Properties predicted by machine learning (not simulated directly).

[ML-r²SCAN] Ba-La-Sn compound BaLaSn6 [Imm2, #44]: elastic constant (C11) = 75 GPa
[ML-r2SCAN+rVV10] B14H26Cl2O12Zn [P-1]: elastic constant (C11) = 30 GPa
[ML-r²SCAN] AlSi3C3N [Pm, #6]: elastic constant (C11) = 496 GPa
[ML-r²SCAN] Ca-La-Al-Pt compound Ca3LaAl8Pt4 [Pm-3m, #221]: elastic constant (C11) = 148 GPa
[ML-r²SCAN] HfRh4Zn2Ga [P4/mmm]: elastic constant (C11) = 329 GPa
[ML-r²SCAN] CaLaMg2Sn2 [P-3m1]: elastic constant (C11) = 107 GPa
[ML-r²SCAN] CuSrAs2O7 [P21/c, #14]: elastic constant (C11) = 111 GPa
[ML-r2SCAN+U] Cu2Ni3O8 (copper nickel oxide) [C2/m, #12]: elastic constant (C11) = 274 GPa
[ML-r²SCAN] Na2AlF6 (sodium aluminum fluoride) [P21/c, #14]: elastic constant (C11) = 52 GPa
[ML-r²SCAN] Hf6IrCu5 [Cmmm]: elastic constant (C11) = 219 GPa
[ML-r²SCAN] Ti-Pt-Zn compound TiPt2Zn3 [C2/m, #12]: elastic constant (C11) = 251 GPa
[ML-r²SCAN] Ti2Pt2AlSb (titanium platinum aluminum antimonide) [I-42d, #122]: elastic constant (C11) = 221 GPa
[ML-r²SCAN] ZrNMo [Imma]: elastic constant (C11) = 431 GPa
[ML-r²SCAN] CdLaGeF [P4/nmm, #129]: elastic constant (C11) = 135 GPa
[ML-r²SCAN] Al4Mn4Sc3YSe4S12 [P21/c, #14]: elastic constant (C11) = 101 GPa
[ML-r²SCAN] Gd-Zn-Al-Ag compound GdZn2AlAg [P4/nmm, #129]: elastic constant (C11) = 130 GPa
[ML-r²SCAN] Sc-Rh-Sn compound ScRh3Sn2 [P6/mmm, #191]: elastic constant (C11) = 238 GPa
[ML-r²SCAN] Pd2Na3Sn2 [I4/mcm]: elastic constant (C11) = 66 GPa
[ML-r²SCAN] Mg-Ta-Ni compound Mg4TaNi5 [P4/mmm, #123]: elastic constant (C11) = 166 GPa
[ML-r²SCAN] RaVFe2PO8 [P-1]: elastic constant (C11) = 134 GPa
[ML-r²SCAN] SmCoAl5 [P4/mmm]: elastic constant (C11) = 221 GPa
[ML-r²SCAN] Ca2Pd6B (calcium palladium boride) [P4/mmm, #123]: elastic constant (C11) = 188 GPa
[ML-r²SCAN] La2CoGe2 (lanthanum cobalt germanide) [P1, #1]: elastic constant (C11) = 109 GPa
[ML-r²SCAN] SeSrIn6 [P4/mmm, #123]: elastic constant (C11) = 51 GPa
[ML-r²SCAN] Ga-Au compound Ga2Au7 [P-31m, #162]: elastic constant (C11) = 146 GPa
[ML-r²SCAN] Sr2AgZn7 [P4mm]: elastic constant (C11) = 79 GPa
[ML-r2SCAN+rVV10] Sr-Ni compound SrNi [P63/mmc, #194]: elastic constant (C11) = 73 GPa
[ML-r²SCAN] Pt-Au-Al compound Pt2AuAl2 [P4/mbm, #127]: elastic constant (C11) = 247 GPa
[ML-r²SCAN] La3Ni2PtAl3 [P-62m]: elastic constant (C11) = 112 GPa
[ML-r2SCAN+U] NdCo2O5 (neodymium cobalt oxide) [Pbam, #55]: elastic constant (C11) = 276 GPa
[ML-r²SCAN] Ca8Zn7GaSi16PtAu7 [P4mm, #99]: elastic constant (C11) = 134 GPa
[ML-r2SCAN+rVV10] GeHNaN4Se [P21/c]: elastic constant (C11) = 55 GPa